Estimated by a model fitted to DFT

compound & space group & case & functional & remark & result \\
\hline
zinc-blende GaP & F-43m & nearest-neighbor pair of a Se_P substitution and Se in place of one P atom & ML-predicted HSE06 & - & charge-conserving binding energy for Se_P(+1) + Se_P(+1) → Se_P–Se_P(+2) -0.36 eV \\
Si2N2O & Cmc21 & interstitial fluorine diffusion, orthorhombic, charge +1 & ML-predicted r2SCAN & - & activation energy for migration 1.28 eV \\
zinc-blende InP & - & Ga at a site normally held by P with the Mg-on-In substitution as its nearest neighbour & ML-predicted HSE06 & - & binding energy (positive if they attract) (between neutral defects) 1.21 eV \\
BAs & - & interstitial Ta atom in charge state +1, zinc-blende & ML-HSE06 & - & diffusion barrier 2.76 eV \\
monoclinic ZrO2 & - & complex of La substituting for Zr and Mn substituting for Zr & estimated HSE06 & - & binding energy (positive if they attract) (La_Zr(0) + Mn_Zr(+2) → La_Zr–Mn_Zr(+2)) 0.5 eV \\
4H-SiC & - & Cl on Si's site next to S on Si's site & estimated HSE06 & shallow levels aren't counted & -1/-2 level, VBM-referenced 3.12 eV \\
rutile (TiO2) & - & Cu_Ti-N_i complex & ML-HSE06 & - & charge-conserving binding energy for Cu_Ti(0) + N_i(+4) → Cu_Ti–N_i(+4) 0.8 eV \\
bromellite (BeO) & - & substitutional As on the O site directly beside Sc at a site normally held by Be & estimated HSE06 & shallow levels aren't counted & transition level above valence band (+3/+2) 0.93 eV \\
monoclinic HfO2 & - & S at a site normally held by O immediately neighbouring Mo substituting for Hf & ML-predicted HSE06 & - & association energy for Mo_Hf(0) + S_O(0) → Mo_Hf–S_O(0) 0.58 eV \\
diamond cubic Si & Fd-3m & Mn interstitial beside a V_Si vacancy & ML-HSE06 & - & binding energy with the Fermi level at the valence band's top 1.87 eV \\
wurtzite GaN & - & Ag_Ga substitution next to an extra, interstitial Co atom & ML-HSE06 & - & binding energy for all-neutral constituents 4.49 eV \\
2H-WSe2 & P63/mmc & I_Se-Mg_W pair & estimated HSE06 & - & pair binding energy at total charge -2 1.52 eV \\